Approximate values from a learned model for possibly hypothetical materials (not calculations):

Within ML-r²SCAN, Ti4BBi2 (I4/m, No. 87) is found to have a formation energy per atom of -0.4 eV atom⁻¹.